Estimated by a model fitted to DFT

With ML-predicted HSE06 hybrid DFT, we obtain for an yttrium atom occupying a hafnium lattice site next to a chromium interstitial defect in monoclinic hafnium oxide in P2_1/c (remark: shallow levels aren't counted) an E(2+/1+) - E_VBM of 2.39 eV.
With ML-estimated HSE06 hybrid DFT, we obtain for a sulfur atom occupying a silicon lattice site next to a nitrogen interstitial defect in 4H-silicon carbide (remark: shallow levels aren't counted) an E(1+/0) - E_VBM of 2.36 eV.
Calculations on a manganese atom occupying a gallium lattice site next to a nickel interstitial defect in monoclinic gallium oxide with ML-estimated HSE06 hybrid DFT (remark: shallow levels aren't counted) yield an E(0/1−) - E_VBM of 3.81 eV.
Calculations on a chromium interstitial defect next to a chromium interstitial defect in Si (silicon) with ML-HSE06 hybrid DFT yield an E_bind ((Cr_i–Cr_i)^•• from Cr_i^• + Cr_i^•, positive if bound) of 0.21 eV.